Compound & Symmetry & Method & Bulk modulus K [GPa] \\
\hline
monoclinic Hf$_{7}$SiO$_{16}$ & Pc & ML-r2SCAN meta-GGA & 193 \\
C12H13Cl3N4O & P-1 & ML-r²SCAN+rVV10 & 13.8 \\
TlCrZrS4 & Cm & ML-r2SCAN meta-GGA & 36.9 \\
monoclinic Mo$_{3}$Te$_{5}$ & Cm & ML-r²SCAN+rVV10 & 39.0 \\